Estimates, from a fitted model

# ML-estimated C11 [GPa]
TaIrPd is 380
K₀.₈Ba₀.₂ is 5.3
Cu₀.₉₈Au₀.₀₂ is 170
Mg₀.₉₄Ti₀.₀₆ is 70
RbBaF3 is 71
Ca₃In₃N₅ is 190
Nb₄In₃ is 220
Ag₃BiI₃Br₃ is 31
SiPr₃ is 72
Hg₀.₄Zn₀.₆S is 100
cubic Ce₀.₉₅Gd₀.₀₅B₆ (Pm-3m, cubic) is 470
Fe0.7905Cr0.1395O is 240
BaTe₄ is 47
YbNO₄ is 140